These calculated values have been blurred a little, so none is exact

crystal	space group	system	functional	remark	result
c-Si	-	Sn on the Si sublattice and the N interstitial side by side	approximate HSE06	-	transition level above valence band (+1/0) 0.72 eV
bulk 2H-MoS2	-	Cl on the S sublattice as a nearest neighbour of F substituting for S	approximate HSE06	Cl_S–F_S(+2) has its parts in two layers	transition level above valence band (+2/+1) 0.61 eV
monoclinic ZrO2	-	N_O-Ti_Zr complex	approximate HSE06	-	ε(+3/+2) − E_V 1.73 eV
hafnon, HfSiO4	-	Hf vacancy	approximate HSE06	the host may rearrange around v_Hf(+1)	transition level above valence band (+1/0) 1.22 eV
fluorite CaF2	-	sodium substituting for calcium	approximate HSE06	-	transition level above valence band (0/-1) 1.75 eV
bulk hexagonal BN	-	complex of Mg replacing a B atom and a vacancy on the B site	approximate HSE06	Mg_B–v_B(-3) may not be converged; Mg_B–v_B(-4) may not be converged; Mg_B–v_B can rearrange into a lower defect	transition level above valence band (-3/-4) 5.28 eV
Hf0.5Zr0.5O2 in hafnia's polar orthorhombic form, with Hf and Zr in alternate (001) planes	-	substitutional Ta on the Hf sublattice beside N replacing an O atom	approximate HSE06	-	+2/0 thermodynamic level (from VBM) 1.55 eV
β-Si3N4	P63/m	P atom occupying a Si site paired with Si in place of one N atom	approximate HSE06	P_Si–Si_N(+2) can rearrange into a lower defect; the host may rearrange around P_Si–Si_N(+2); P_Si–Si_N(0) can rearrange into a lower defect; P_Si–Si_N can rearrange into a lower defect	(+2/0) level measured from the valence band maximum 2.26 eV
β-Ga2O3	-	C_O substitution next to substitutional Fe on the Ga sublattice	approximate HSE06	the host may rearrange around C_O–Fe_Ga(+5); C_O–Fe_Ga(+5) may not be converged	+5/+3 thermodynamic level (from VBM) 1.97 eV
α-quartz SiO2	-	As_Si-F_i pair	approximate HSE06	-	ε(+1/0) referenced to the valence band edge -0.1 eV
zinc-blende SiGe	-	C occupying one Si site in the first coordination shell of the Ge vacancy, an ordered alloy	approximate HSE06	C_Si–v_Ge(+1) can rearrange into a lower defect; C_Si–v_Ge(0) can rearrange into a lower defect; at or just beyond a band edge in HSE06	location of ε(+1/0) above the valence band edge 0.12 eV
cubic diamond (C)	-	complex of the B-on-C substitution and one O atom in place of a host C atom at nearest-neighbour separation	approximate HSE06	-	-1/-2 level, VBM-referenced 4.64 eV
4H-SiC	-	Ge on the Si sublattice as a nearest neighbour of a single O interstitial	approximate HSE06	-	+1/0 thermodynamic level (from VBM) 1.09 eV
B1 MgO	-	nearest-neighbor pair of a V_Mg vacancy and substitutional fluorine on the oxygen sublattice	approximate HSE06	-	0/-1 level relative to the VBM 0.77 eV
zinc-blende BAs	-	vacancy on the B sublattice as a nearest neighbour of substitutional Be on the B site	approximate HSE06	-	position of the 0/-1 level above the VBM 0.66 eV
rhombohedral perovskite LaAlO3	-	Mg at a site normally held by Al directly beside substitutional Mg on the Al site	approximate HSE06	the host may rearrange around Mg_Al–Mg_Al(+1); the host may rearrange around Mg_Al–Mg_Al(0)	thermodynamic charge transition level (+1/0) from the valence band -0.03 eV
2H-WS2	P63/mmc	V_W-V_W pair	approximate HSE06	v_W–v_W(-2) may not be converged; v_W–v_W(-3) may not be converged	thermodynamic -2/-3 level above the valence band 1.5 eV
bulk 2H-WSe2	-	Ta_W substitution paired with a missing tungsten atom	approximate HSE06	-	transition level above valence band (0/-1) 0.48 eV
wurtzite AlN	-	S on N's site next to Zr on Al's site	approximate HSE06	-	thermodynamic charge transition level (+2/+1) from the valence band 4.24 eV
alpha-Al2O3	-	nearest-neighbour pair of Mg at a site normally held by Al and the O vacancy	approximate HSE06	-	+1/0 level relative to the VBM 3.89 eV
zinc-blende GaAs	F-43m	C_As-Cu_Ga pair	approximate HSE06	-	transition level for -1/-2 relative to the VBM 0.62 eV
wurtzite GaN	-	Be_Ga-Ca_Ga pair	approximate HSE06	the host may rearrange around Be_Ga–Ca_Ga(+1)	ε(+1/0) referenced to the valence band edge 0.84 eV
cubic Y2O3	Ia-3	Zn at an Y site	approximate HSE06	some electrons of Zn_Y(-3) may be the host's own	-1/-3 level relative to the VBM 5.52 eV
anatase (TiO2)	-	Al on Ti's site	approximate HSE06	-	transition level above valence band (0/-1) 0.45 eV